# Learned estimates of DFT results for materials that may not exist

Q: What does ML-r2SCAN give for a neutral niobium-site vacancy in monoclinic Nb2Zr4C5 [C2/m] (Nb-rich)?
A: The ΔE_f is 5.54 eV.

Q: What does ML-r2SCAN give for a neutral Sr vacancy in Sr2MgAl7 [P-4m2] (Sr-rich)?
A: The ΔE_f is 2.78 eV.

Q: What does ML-r2SCAN give for a neutral gallium-site vacancy in orthorhombic TlGa3Mg2Ba3 [Amm2] (Ga-rich)?
A: The ΔE_f is 1.01 eV.

Task: estimate the ML-r2SCAN result for a neutral oxygen-site vacancy in monoclinic HoHP4O12 [P2_1/c] (O-rich).
Answer: ΔE_f 3.70 eV